Predictions of a model fitted to DFT for materials that may not exist (not calculations).

Task: estimate the ML-HSE06 result for the (0001) surface of Lu2(SO4)3 in R-3 (from the bulk band edges).
Answer: ionization potential (IP) 9.29 eV

Task: estimate the ML-r2SCAN result for hexagonal HoGaO3 in #185.
Answer: static k value 12.4

Task: estimate the ML-DD-RSH-CAM result for substitutional chlorine on the oxygen site (ClO) in cubic strontium oxide in #225 (remark: further charges may be stable).
Answer: trap level Et − Ev (+/0) 6.10 eV

Q: What does ML-r2SCAN give for tetragonal MgZr3AlGa6Cu in #139?
A: The free-carrier plasma frequency is 4.35 eV.

Q: What does ML-r2SCAN+rVV10 give for triclinic BaAg2GeTe3Se in #2?
A: The shear elastic modulus is 12.7 GPa.

Q: What does ML-r2SCAN give for glassy SiO2-B2O3-Li2O (25 mol% B2O3 and 10.1 mol% Li2O, balance SiO2) (remark: a learned potential made the glass)?
A: The DC dielectric constant is 4.36.

Task: estimate the ML-r2SCAN result for a single Mn ↔ Ge site swap in wurtzite-derived manganese germanium nitride (charge: 0).
Answer: ΔE for site exchange of a nearby atom pair 2.24 eV

Q: What does ML-r2SCAN+rVV10 give for KP3S5 in P21/c?
A: The static k value is 8.5.

Q: What does ML-r2SCAN+rVV10 give for glassy Al2O3-ZnO-MgO (26.7 mol% ZnO and 25.2 mol% MgO, balance Al2O3) (remark: a learned potential made the glass)?
A: The Young's modulus of elasticity is 132 GPa.

Q: What does ML-r2SCAN give for monoclinic TaMnCr5Cu2S12 in #11?
A: The bulk modulus B0 is 82 GPa.

Task: estimate the ML-HSE06 result for substitutional aluminum on the carbon site (AlC) in hexagonal silicon carbide in #186 (remark: further charges may be stable).
Answer: trap level Et − Ev (0/−) 2.03 eV

Task: estimate the ML-r2SCAN result for monoclinic cadmium aluminate in #14 (remark: without LO-TO splitting).
Answer: ω_max(Γ) 916 cm^-1